crystal & method & remark & static relative permittivity \\
\hline
amorphous Y$_{0.5}$Zr$_{0.38}$Hf$_{0.12}$O$_{1.75}$ & ML-DFT-r2SCAN & a learned potential made the glass & 21.0 \\
amorphous Si–B (66 at.% Si and 34 at.% B, ρ = 2.215 g/cm³) & ML-DFT-r2SCAN & a learned potential made the glass & 19.3 \\